Surrogate-model predictions

surrogate r²SCAN+rVV10 run on P-62m Pd2Si(0001) on I4/mmm Ca4As2O(001) (remark: this method failed a lab check: work of separation) finished: work of interfacial separation = 1.5 J m⁻²
surrogate r²SCAN+rVV10 run on cubic Cu(110) on an orthorhombic LaYO3(001) substrate (remark: this method failed a lab check: work of separation) finished: work of interfacial separation = 1.6 J m⁻²
surrogate r²SCAN+rVV10 run on Pnma NiSi(011) on Fm-3m CaS(100) (remark: this method failed a lab check: work of separation) finished: work of interfacial separation = 0.9 J m⁻²
surrogate r²SCAN+rVV10 run on P63/m Ti3Se4(10-10) on I4/mmm In(110) finished: work of interfacial separation = 1.1 J m⁻²
surrogate r²SCAN+rVV10 run on cubic LuPd(100) on an orthorhombic Sr3GeO(100) substrate (remark: this method failed a lab check: work of separation) finished: work of interfacial separation = 1.4 J m⁻²
surrogate r²SCAN+rVV10 run on P63/mmc ZrNi3(0001) on Fd-3m Si(100) (remark: this method failed a lab check: work of separation) finished: work of interfacial separation = 3.4 J m⁻²
surrogate r²SCAN+rVV10 run on Fd-3m LaPt2(100) on Fd-3m NdPt2(100) finished: work of interfacial separation = 3.8 J m⁻²
surrogate r²SCAN+rVV10 run on cubic ThRh3(111) on a cubic YPt3(111) substrate finished: work of interfacial separation = 4.1 J m⁻²
surrogate r²SCAN+rVV10 run on orthorhombic MgNb2O6(100) on a rhombohedral ZnSnF6(01-12) substrate finished: work of interfacial separation = 0.7 J m⁻²
surrogate r²SCAN+rVV10 run on C2/m TaSb2(001) on P4/mmm CoPt(101) finished: work of interfacial separation = 3.6 J m⁻²
surrogate r²SCAN+rVV10 run on hexagonal MoP(10-10) on an orthorhombic PtGe(001) substrate finished: work of interfacial separation = 2 J m⁻²
surrogate r²SCAN+rVV10 run on rhombohedral Zr3O(0001) on a cubic VIr3(111) substrate finished: work of interfacial separation = 5.4 J m⁻²
surrogate r²SCAN+rVV10 run on orthorhombic Pt3Ge2(100) on a cubic Si(111) substrate (remark: this method failed a lab check: work of separation) finished: work of interfacial separation = 3.2 J m⁻²
surrogate r²SCAN+rVV10 run on cubic NbIr3(100) on a cubic NiSi2(110) substrate finished: work of interfacial separation = 4.6 J m⁻²
surrogate r²SCAN+rVV10 run on cubic Nb3Al2C(100) on a cubic CaO(100) substrate (remark: this method failed a lab check: work of separation) finished: work of interfacial separation = 1.4 J m⁻²
surrogate r²SCAN+rVV10 run on orthorhombic NaMgF3(010) on a cubic AlP(110) substrate finished: work of interfacial separation = 0.8 J m⁻²